# Approximate values from a learned model for real and hypothetical materials (not simulated directly)

Formula  Symmetry  System  Functional  Ionization potential [eV]
K<sub>2</sub>Mg<sub>3</sub>Te<sub>4</sub>  Pm  (011) face  ML-r2SCAN+rVV10  4.7